Machine-learning estimates, not calculations

We ran surrogate HSE06 on Hf on Ga's site next to interstitial N in wurtzite GaN [P63mc] (remark: shallow levels aren't counted) and found that its transition level above valence band (+1/0) is 1.7 eV. We ran ML-estimated HSE06 on a Cl–Zn defect pair (Cl_i–Zn_C) in 4H-SiC [P63mc, #186] (remark: shallow levels aren't counted) and found that its transition level above valence band (0/-1) is 1.39 eV. When a Na–In defect pair (Na_i–In_Ge) in Ge is calculated with ML-HSE06, the binding energy (positive if they attract) (In_Ge(-1) + Na_i(+1) → In_Ge–Na_i(0)) is 0.42 eV. When Al on Sc's site next to K on Sc's site in cubic Sc2O3 [Ia-3] is calculated with surrogate HSE06, the binding energy (positive if they attract) (Al_Sc(+1) + K_Sc(+1) → Al_Sc–K_Sc(+2)) is 1.03 eV.